Wherever a method is named below, the value is a machine-learned estimate of what it would give, not a calculation or measurement. Some random noise has been added.

Within the ML-estimated hybrid DFT (HSE06) approximation, the association energy (neutral pair from neutral constituents, energy released on pairing) for the Hf-N pair (Hf_{i}–N_{Si}) in zinc-blende SiGe (an ordered alloy) takes the value 2.77 eV.
According to ML-estimated hybrid DFT (HSE06), the total binding energy (energy released on assembling the neutral cluster from isolated neutral defects) for the dopant-decorated vacancy NSb3V in Si-I equals about 7.0 eV.
ML-estimated hybrid DFT (HSE06) | an Ag–Pd defect pair (Ag_i–Pd_i) in zinc-blende GeSi (an ordered alloy) | complex binding energy (positive means attraction) for neutral pair from neutral constituents | about 1.0 eV
The predicted binding energy (positive if they attract) (between neutral defects) for Mn_Ge–O_i in zinc-blende SiGe (F-43m, long-range-ordered alloy), using ML-estimated hybrid DFT (HSE06), is 0.86 eV.
The ML-estimated hybrid DFT (HSE06) stepwise interstitial binding energy for an interstitial F atom added to a vacancy decorated with two In on adjacent substitutional sites in silicon-I (remark: all defects neutral) is 2.49 eV.
